Q: What does ML-r²SCAN give for ScPt on AlP(110)?
A: The interfacial energy is 0.5 J m⁻².

Q: What does ML-r²SCAN give for the Sc3CoC4/InAlAs2(110) contact?
A: The interfacial energy is 0.1 J m⁻².

Q: What does ML-r²SCAN give for the WB/CdSe(10-10) contact?
A: The interfacial energy is 1.9 J m⁻².

Q: What does ML-r²SCAN give for the Zr2Ga/Si(111) contact?
A: The interfacial energy is -0.2 J m⁻².